Crystal, Symmetry, Functional, Remark, Result
HgBeSe₂, "I-42d, no. 122", "ML-r²SCAN, quasi-harmonic to first order", -, mean linear thermal expansion coefficient at room temperature from r2SCAN 8.5 ppm/K
MgS0.875Se0.125/Al0.875Ga0.125P0.6875Sb0.3125 on GaAs(001), -, ML-HSE06 + SOC, this method failed a lab check, valence band lineup (MgS₀.₈₇₅Se₀.₁₂₅ measured from Al₀.₈₇₅Ga₀.₁₂₅P₀.₆₈₇₅Sb₀.₃₁₂₅) -2.33 eV